## YSbSe3 (P21/m), W on Sb's site
ML-r2SCAN+rVV10 with HSE06 band edges results
remark: further charges may be stable
(+/0) charge transition level above the VBM: 0.6 eV

## Mg2SeS (P3m1), Al substitutional on Mg (Al_Mg)
ML-DFT-HSE06 results
remark: further charges may be stable
(+/0) charge transition level above the VBM: 3.7 eV

## LiBeP (P4/nmm), Ga substitutional on Be (Ga_Be)
ML-DFT-HSE06 results
remark: further charges may be stable
(+/0) charge transition level above the VBM: 1.6 eV

## B7AsO12 (P3_1), vacancy on the O sublattice (V_O)
ML-DFT-HSE06 results
remark: further charges may be stable
(+/0) charge transition level above the VBM: 2.9 eV

## SrCuAs (P63/mmc), Sm on Sr's site
ML-r2SCAN with HSE06 band edges results
remark: further charges may be stable; 4f levels left out
(+/0) charge transition level above the VBM: 0.4 eV

## antifluorite Mg2C, vanadium substitutional on Mg
ML-r2SCAN with HSE06 band edges results
remark: further charges may be stable
(+/0) charge transition level above the VBM: 1.2 eV

## stannite-type Ag2ZnSnS4, Sb substitutional on Sn (Sb_Sn)
ML-DFT-HSE06 results
remark: further charges may be stable
(+/0) charge transition level above the VBM: 0.9 eV

## LaGaO3 (R-3c), Cl on O's site
ML-DFT-HSE06 results
remark: further charges may be stable
(+/0) charge transition level above the VBM: 5.4 eV

## BN (P6_3/mmc), Si substitutional on N (Si_N)
ML-DFT-HSE06 results
remark: further charges may be stable
(+/0) charge transition level above the VBM: 2.2 eV

## orthorhombic In2Mo3O12, interstitial Mo (Mo_i)
ML-DFT-HSE06 results
remark: further charges may be stable
(+/0) charge transition level above the VBM: 4.4 eV

## MgZrN2 (R-3m), interstitial Mg (Mg_i)
ML-r2SCAN with HSE06 band edges results
remark: further charges may be stable
(+/0) charge transition level above the VBM: 2.0 eV

## Ge3TeS2 (P-3m1), P on Te's site
ML-DFT-HSE06 results
remark: further charges may be stable
(+/0) charge transition level above the VBM: 0.0 eV